Output of a DFT surrogate for real and hypothetical materials.

At the ML-r2SCAN meta-GGA level, RbClO4 [P1] (remark: without LO-TO splitting) shows a highest-frequency Γ mode without LO–TO splitting of 1153 cm^-1. At the ML-r2SCAN meta-GGA level, HfZnNi4AgSn [P63mc] (remark: without LO-TO splitting) shows a highest-frequency Γ mode without LO–TO splitting of 265 cm^-1. At the ML-r²SCAN+rVV10 level, sodium bromide (NaBr) [Fm-3m] (remark: without LO-TO splitting) shows a highest-frequency Γ mode without LO–TO splitting of 145 cm^-1. According to ML-r2SCAN meta-GGA, the Sr-Cu compound SrCu [R-3m] (remark: without LO-TO splitting) has a highest-frequency Γ mode without LO–TO splitting of 180 cm^-1. According to ML-r²SCAN+rVV10, cesium potassium gadolinium iodide (Cs2KGdI6) [C2/c] (remark: without LO-TO splitting) has a highest-frequency Γ mode without LO–TO splitting of 153 cm^-1. According to ML-r2SCAN meta-GGA, K2AlSi4O10F [I4/m] (remark: without LO-TO splitting) has a highest-frequency Γ mode without LO–TO splitting of 1189 cm^-1. According to ML-r²SCANh, LiTiOF3 [Ama2] (remark: without LO-TO splitting) has a highest-frequency Γ mode without LO–TO splitting of 830 cm^-1. At the ML-HSE06 hybrid DFT level, MgAlSbTe [Pmn2_1] (remark: without LO-TO splitting) shows a highest-frequency Γ mode without LO–TO splitting of 336 cm^-1.